Estimates, from a fitted model

Each compound, then its ML-estimated energy gap [electronvolts]
LuBi<sub>2</sub>IO<sub>3.97</sub>Se<sub>0.03</sub>: 2.1
K<sub>2</sub>Pb<sub>3</sub>Te<sub>3</sub>O<sub>9</sub>F<sub>2</sub>: 3.5
PrCo3Fe4O12: 1.3
Fe2Gd0.94Tm0.06O4Cl: 1.8
FeCoGe2O6: 2.6
Cu<sub>0.5</sub>Si<sub>0.1</sub>Ge<sub>0.9</sub>Pb<sub>1.75</sub>S<sub>4</sub>: 1.6
CuAl<sub>0.62</sub>Ga<sub>0.38</sub>Te<sub>2</sub>: 1.6
Al<sub>0.33</sub>In<sub>0.67</sub>CuSe<sub>2</sub>: 1.4
Ba<sub>4</sub>SmSbO<sub>8</sub>: 3.9
Sn<sub>0.33</sub>Ca<sub>0.67</sub>Se: 1.8
Zn<sub>2</sub>Ge<sub>0.9</sub>Si<sub>0.1</sub>O<sub>4</sub>: 4.8
Ba<sub>3</sub>NCl<sub>5</sub>: 3.5
F2: 6.1
Nb<sub>2</sub>PdS<sub>6</sub>: 0.8
Y<sub>2</sub>InCuSe<sub>5</sub>: 1.6
Ag3Al3Ge7Se20: 2.2
Pb0.96Cd0.04Te: 0.33
K6Mg2TeCl14: 3.8
AgMgP (F-43m): 0.8
Ge<sub>3</sub>Se<sub>2</sub> (Pbcn): 1.0
Y0.2Sm0.8ZnAsO: 1.8
TlGa<sub>3</sub>Cd<sub>5</sub>Se<sub>10</sub>: 1.9
LaAgSe<sub>2</sub> (I-42d): 1.7
Ce<sub>0.94</sub>Zr<sub>0.06</sub>O<sub>2</sub>: 3.2